Estimated by a model fitted to DFT

zinc-blende GaP (F-43m), In on Ga's site next to Si on Ga's site
functional: ML-estimated HSE06
pairing energy for (In_Ga-Si_Ga)⁺ formed from In_Ga⁰ + Si_Ga⁺ (positive if bound): 0.05 eV

monoclinic ordered Hf₀.₅Zr₀.₅O₂ (Pc, monoclinic), oxygen-site tellurium complexed with a zirconium vacancy, ordered alloy phase
functional: ML-predicted HSE06
pairing energy for neutral defects (positive if bound): 6.47 eV

anatase TiO₂, titanium-site phosphorus complexed with titanium-site silicon
functional: surrogate HSE06
pairing energy for (P_Ti-Si_Ti)²⁺ formed from P_Ti⁺ + Si_Ti⁺ (positive if bound): 0.38 eV

zinc-blende GaSb, antimony-site nitrogen complexed with interstitial hydrogen
functional: surrogate HSE06
pairing energy for (N_Sb-Hᵢ)⁺ formed from N_Sb⁰ + Hᵢ⁺ (positive if bound): 1.31 eV